Estimates for ideal, clean interfaces

P-43m Cu3NbSe4(100) on Fm-3m CaS(100) / surrogate r2SCAN+rVV10 / work of interfacial separation: 0.84 J/m^2
Pm-3m NdCd(100) on Pm-3m KHgF3(110) / surrogate r2SCAN+rVV10 (remark: this method failed a lab check: work of separation) / work of interfacial separation: 4.36 J/m^2
cubic Nb3Au(100) with an orthorhombic MoGe2(101) overlayer / surrogate r2SCAN+rVV10 / work of interfacial separation: 3.89 J/m^2
P4/mmm FePt(001) on P4/nmm BiOBr(001) / surrogate r2SCAN+rVV10 (remark: this method failed a lab check: work of separation) / work of interfacial separation: 0.78 J/m^2
Pmmn Cu3Ge(001) on I4/mmm Ba2ZrS4(001) / surrogate r2SCAN+rVV10 (remark: this method failed a lab check: work of separation) / work of interfacial separation: 0.99 J/m^2
Pm-3m TiIr3(100) on P63/mmc Os(10-10) / surrogate r2SCAN+rVV10 / work of interfacial separation: 5.86 J/m^2
cubic PbSe(111) with an orthorhombic Cu2SnTe3(101) overlayer / surrogate r2SCAN+rVV10 (remark: this method failed a lab check: work of separation) / work of interfacial separation: 0.43 J/m^2
P4/nmm AgLaOS(001) on Fm-3m LaN(100) / surrogate r2SCAN+rVV10 / work of interfacial separation: 1.58 J/m^2
orthorhombic BeAl2O4(100) with a hexagonal Os(10-10) overlayer / surrogate r2SCAN+rVV10 (remark: this method failed a lab check: work of separation) / work of interfacial separation: 2.62 J/m^2
I41/amd Sn(110) on I4/mmm Bi2O2Te(112) / surrogate r2SCAN+rVV10 (remark: this method failed a lab check: work of separation) / work of interfacial separation: 0.61 J/m^2
orthorhombic AlInN2(100) [wurtzite (11-20)] with an orthorhombic FeAs2(001) overlayer / surrogate r2SCAN+rVV10 / work of interfacial separation: 2.17 J/m^2
Pm-3m TiRu(110) on P63/mmc NiSb(10-10) / surrogate r2SCAN+rVV10 / work of interfacial separation: 2.56 J/m^2